# Neural-network predictions for real and hypothetical materials

Task: estimate the ML-r²SCAN result for a (0001)-oriented Ba7H12At2 surface (space group No. 174).
Answer: surface energy 0.38 J/m2

Q: What does ML-r²SCAN give for the Ag–Ni antisite pair in MnNi12Ag3 (space group No. 123) (charge: 0)?
A: The energy to exchange two nearby atoms is -0.16 eV.